ML-r2SCAN+rVV10 gives Nb(110) on CaWO4(001) (scheelite structure) (remark: this method failed a lab check) a work of separation (WoS) of 1.79 J m⁻². ML-r2SCAN+rVV10 gives CuZn(110) on SnO2-ended BaSnO3(001) (cubic perovskite structure) (remark: this method failed a lab check) a work of separation (WoS) of 1.49 J m⁻². ML-r2SCAN+rVV10 gives Au(001) on WSi2(101) (molybdenum disilicide structure) (remark: this method failed a lab check) a work of separation (WoS) of 2.84 J m⁻². ML-r2SCAN+rVV10 predicts that the K(110)/ZrO2(001) (tetragonal zirconia structure) interface (remark: this method failed a lab check) has a work of separation (WoS) of 0.57 J m⁻².